Surrogate-model predictions for real and hypothetical materials:

ML-r²SCAN gives Cu2CoSiS4 (space group Fmm2) a Debye temperature ΘD based on the mean phonon frequency ⟨ω⟩ of 461 K.
ML-r²SCAN predicts that MgZn3As2P (space group R3m) has a Debye temperature ΘD based on the mean phonon frequency ⟨ω⟩ of 311 K.